Estimates, from a fitted model

ML-estimated band gap [eV]:
AgInS0.46Se1.54 is 1.45
Li0.7Cs0.3I (space group P63mc) is 5.64
YbV3O9 is 2.73
Ba3SiO0.3S0.7 is 0.65
KSiB3O7 is 7.41
I2O7 is 3.11
Zn6Se5Br2 is 2.55
Cu(N3)Cl is 3.47
Li2ZnSiS4 is 3.96
CrScS3 (space group R-3c) is 0.95
Sr3MgTa2O9 is 4.49
Sb0.27Ga0.03In1.65S3.05 (space group Pnma) is 2.06
MnAg2BiO6 is 0.87
Ga4SiSb2Te is 0.98
BiOBr0.42Cl0.58 is 2.94
CuIrPtS4 is 0.63
Na2TeMoO6 is 3.81
Lu0.1Pr0.9AsO4 is 5.17
Cs2SnI3Cl3 is 1.96
Se2CaCl is 1.89
TbSbO3 (space group Pnma, #62) is 3.15
Sc2CuLa3.6Eu0.4O10 is 2.53
Cs2Hg2PdCl8 is 2.53
BaVTaO6 is 2.79